Estimated by a model fitted to DFT

According to ML-predicted r2SCAN+rVV10, P6/mmm TiB2(10-12) on P4/nmm LaSF(101) (remark: this method failed a lab check: work of separation) has a work of separation of 1.55 J/m². At the ML-predicted r2SCAN+rVV10 level, rhombohedral La$_{2}$GeI$_{2}$(0001) grown on rhombohedral YOF(0001) shows a work of separation of 0.18 J/m².